Surrogate-model predictions

formula & functional & remark & work of interfacial separation [J/m2] \\
\hline
R$\bar{3}$m Ba$_{3}$P$_{2}$O$_{8}$(01$\bar{1}$5) on a R$\bar{3}$m Ba$_{3}$V$_{2}$O$_{8}$(01$\bar{1}$5) substrate & ML-predicted r2SCAN+rVV10 & - & 1.62 \\
I4/mmm VNi$_{3}$(112) on a Pnnm CaBr$_{2}$(010) substrate & ML-predicted r2SCAN+rVV10 & this method failed a lab check: work of separation & 0.83 \\